Surrogate-model predictions

monoclinic HfO2, Li at the Hf position next to Lu at the Hf position (LiHf–LuHf) by ML-predicted HSE (remark: shallow levels aren't counted) => transition level above valence band (-2/-4) 2.11 eV
diamond cubic Si in Fd-3m, cubic, Se at a substitutional site next to interstitial F (Se_Si–F_i) by ML-HSE => binding energy (positive if they attract) (Se_Si(+1) + F_i(-1) → Se_Si–F_i(0)) 1.09 eV
O4 Si1 Zr1 in I41/amd, tetragonal, W at the Zr position next to Y at the Zr position (WZr–YZr) by surrogate HSE => binding energy (positive if they attract) (W_Zr(+2) + Y_Zr(-1) → W_Zr–Y_Zr(+1)) 0.62 eV
theta-Al2O3, Be at the Al position next to N at the O position (BeAl–NO) by ML-estimated HSE (remark: shallow levels aren't counted) => transition level below conduction band (-1/-2) 2.87 eV
4H-SiC, Ga at the Si position next to In at the Si position (GaSi–InSi) by ML-HSE => binding energy (positive if they attract) (Ga_Si(-1) + In_Si(0) → Ga_Si–In_Si(-1)) 0.13 eV
hexagonal La2O3, Sr at the La position next to interstitial Co (Sr_La–Co_i) by ML-estimated HSE (remark: shallow levels aren't counted) => transition level above valence band (0/-1) 4.2 eV
beta-Si3N4 in P63/m, hexagonal, Fe at the Si position next to Sb at the Si position (FeSi–SbSi) by ML-predicted HSE (remark: shallow levels aren't counted) => transition level above valence band (0/-1) 3.19 eV
C in Fd-3m, B on C's site next to interstitial vanadium (V, which isn't a vacancy) by surrogate HSE => binding energy (positive if they attract) (between neutral defects) 5.25 eV
O2 Ti1 in I41/amd, tetragonal, V_Ti-mediated Re_Ti diffusion, anatase, 1- charge state by ML-r²SCAN => migration barrier 2.78 eV
O2 Zr1 in P42/nmc, tetragonal, V_O-mediated S_O diffusion, tetragonal, neutral charge state by surrogate HSE => migration barrier 2.8 eV
wurtzite GaN, Br at the N position next to interstitial Ga (Br_N–Ga_i) by ML-predicted HSE (remark: shallow levels aren't counted) => transition level above valence band (+1/0) 3.18 eV
As1 B1 in F-43m, cubic, Au diffusing interstitially, zinc-blende, 1- charge state by ML-predicted r²SCAN => migration barrier 1.31 eV
monoclinic Ga2O3, Li at the Ga position next to Y at the Ga position (LiGa–YGa) by estimated HSE => binding energy (positive if they attract) (Li_Ga(-1) + Y_Ga(0) → Li_Ga–Y_Ga(-1)) 0.33 eV
rhombohedral LaAlO3 in R-3c, P on Al's site next to a vacancy of Al by surrogate HSE => binding energy (positive if they attract) (between neutral defects) 7.39 eV
tungstenite (WS2) in P63/mmc, hexagonal, Lu at the W position next to a S vacancy (LuW–VS) by ML-estimated HSE => binding energy (positive if they attract) (Lu_W(-1) + v_S(0) → Lu_W–v_S(-1)) 0.27 eV
Ga1 P1 in F-43m, cubic, Zr diffusing interstitially, zinc-blende, 2+ charge state by estimated HSE => migration barrier 1.78 eV